Throughout this document, values are a machine-learned model's estimates of what the named functional would produce, not calculations or measurements. Some random noise has been added.

In the ML-predicted r2SCAN description of the TaSi2/Ge(111) heterointerface hosting substitutional Be (remark: an idealized interface), the dopant segregation energy is -0.7 eV.
For the dopant segregation energy (best interface site relative to the semiconductor interior, negative if the interface is preferred) for Be substituting for Si at the buried interface of Fe3Si-covered Si(111) (remark: an idealized interface), the ML-predicted r2SCAN value is -2.1 eV.
Within ML-predicted r2SCAN, the segregation energy (energy change on moving the dopant from inside the semiconductor to its most stable interface site) for the Cd (hcp)/Si(111) heterointerface hosting the Ta_i defect (remark: an idealized interface) comes to -1.0 eV.
For interstitial Ag at the interface of Yb on Ge(111) (remark: an idealized interface), the segregation energy per atom (most stable interface position minus a position inside the semiconductor) at the ML-predicted r2SCAN level of theory is -2.23 eV.
What does ML-predicted r2SCAN give for the segregation energy per dopant atom of interstitial Cl at the Rh2Ge/SiGe(001) interface (remark: an idealized interface)? -2.6 eV.
In the ML-predicted r2SCAN description of the S_Si substitutional defect in the interfacial region of amorphous Tm0.7Al0.3O0.91N0.39/SiGe3(001) (remark: an idealized interface; a learned potential made the glass), the segregation energy (final minus initial energy as the dopant leaves the semiconductor interior for the best interface site) is -2.9 eV.
Checked the ML-predicted r2SCAN interface segregation energy for Mo at an interstitial site at the buried interface of Al (fcc)-covered SiGe(001) (remark: an idealized interface) and got about -2.5 eV.
The predicted segregation energy (best interface site versus semiconductor bulk, negative values favour pile-up) for a single Ag interstitial located at the Si(111)/VRh3 (relaxed from COD 1523066) boundary (remark: an idealized interface), using ML-predicted r2SCAN, is about -2.1 eV.
